Surrogate-model predictions for known or invented materials (not calculations):

Compound, Symmetry, Case, Method, Remark, Result
YHf3N5, R3, "(10-14) surface, from the bulk band edges", ML-DFT (r2SCAN), -, ionization energy 3.98 eV
AlF3, Cmcm, -, ML-DFT (r2SCAN), -, clamped-ion dielectric permittivity ε(∞) 1.86
ZrPdLa2S5, No. 36, -, ML-DFT (r2SCAN), -, formation energy from the elements -1.97 eV atom⁻¹
film of tetragonal NbAs (001) on orthorhombic ScAlN2 (010) [wurtzite (10-10)], -, -, ML-r2SCAN+rVV10, this method failed a lab check, ideal work of separation 2.73 J/m²
InPt4Mg2Y, No. 166, -, ML-DFT (r2SCAN), -, predicted electronic band gap 0.00 eV
"Ta3Sc gate on ZrO2, with 7 O/nm² at the interface", -, -, ML-DFT (r2SCAN), a learned potential made the glass; this method failed a lab check, effective work function of the metal on the dielectric 3.63 eV
Pt4Pd3TiHf4, No. 25, -, ML-DFT (r2SCAN), -, formation energy from the elements -1.03 eV atom⁻¹
InGa2Ti, No. 119, -, ML-DFT (r2SCAN), -, Drude plasma frequency 4.27 eV